Machine-learning estimates, not calculations

| crystal | system | theory | energy gain upon P_Si(+1) + Be_i(+2) → P_Si–Be_i(+3) [eV] |
|---|---|---|---|
| 4H-SiC | P in place of one Si atom paired with a Be atom at an interstitial site | estimated HSE06 | -1.1 |